Estimates only: a machine-learned model predicted what each named method would give, and no value below is a calculation or measurement. Some random noise has been added.

The predicted work of separation after relaxation for the Ru(0001)/B-ended ZrB2(0001) (aluminium diboride structure) boundary decorated with 2.6 B atoms per square nanometre (remark: not checked against measurements), using ML-r2SCAN, is 3.7 J/m².
For Ag (fcc) on SiGe(001) with Be substituting for Si at the interface (remark: an idealized interface), ML-r2SCAN gives the segregation energy per atom (most stable interface position minus a position inside the semiconductor) as -0.9 eV.
This section concerns W substituting for Ge and a single Cl interstitial side by side in germanium (remark: all defects neutral), whose defect-pair binding energy in ML-HSE06 is 1.1 eV.
The ML-HSE06 prediction for the complex binding energy (sum of the two neutral formation energies minus that of the neutral pair) of the nearest-neighbour pair of interstitial Mn and the Ni-on-Si substitution in 3C-SiC is 3.17 eV.
The ML-r2SCAN+rVV10 result for the relaxed separation energy per unit area of Fe(110) bonded to Co2Si-type Ni2Si(210) with 3.2 atoms/nm² of Zr in between (remark: this method has passed no lab check, and failed one on pairs that react) is about 3.53 J/m².
As for a single Sn atom replacing Si at the plane of contact between Au2Ga and Si(110) (remark: an idealized interface), the segregation energy (minimum dopant energy over interface sites minus its energy within the semiconductor) with ML-r2SCAN comes out at -0.4 eV.
Checked the ML-HSE06 neutral complex binding energy for a pair of adjacent defects in α-Al2O3 comprising B at a site normally held by Al and one Sr atom in place of a host Al atom and got 0.9 eV.
With ML-r2SCAN, the segregation energy (dopant energy at the best interface site minus that inside the semiconductor) for an extra F atom between lattice sites at an interface site in the PtGe2/Si(001) stack (remark: an idealized interface) is -0.7 eV.
